Estimates from a network trained on simulations for materials that may not exist (not simulated directly)

With ML-DFT-r2SCAN, we obtain for the (-112) surface of Sc4Ti3O12 (P-1) (from the bulk band edges) a VBM depth below vacuum of 7.1 eV.

With ML-DFT-r2SCAN, we obtain for the (311) facet of MgIn₂O₄ (Fd3̄m, No. 227) (from the bulk band edges) a VBM depth below vacuum of 6.6 eV.

Calculations on the (10-12) surface of SrZn(CO3)F2 (P63/m) (from the bulk band edges) with ML-DFT-r2SCAN yield a VBM depth below vacuum of 7.7 eV.

Calculations on the (0001) facet of RbEuO₂ (R3̄m, No. 166) (from the bulk band edges) with ML-DFT-r2SCAN yield a VBM depth below vacuum of 1.7 eV.

With ML-DFT-HSE06, we obtain for the (101) facet of W₃Se₅S₅ (P1, No. 1) (from the bulk band edges) a VBM depth below vacuum of 5.5 eV.

Calculations on the (103) surface of PbMg3V16O36 (I4) (from the bulk band edges) with ML-r2SCAN+U yield a VBM depth below vacuum of 6.0 eV.

With ML-r2SCAN+rVV10, we obtain for the (001) facet of Rb₄OCl₂ (I4/mmm, No. 139) (from the bulk band edges) a VBM depth below vacuum of 2.3 eV.

With ML-DFT-HSE06, we obtain for the (130) facet of CdPdO₂ (Pmna, No. 53) (from the bulk band edges) a VBM depth below vacuum of 5.6 eV.